Neural-network predictions for known or invented materials (not first-principles results).

When Mo3Co (Cmcm) is calculated with ML-r2SCAN, the room-temperature resistivity is 39.8 μΩ·cm.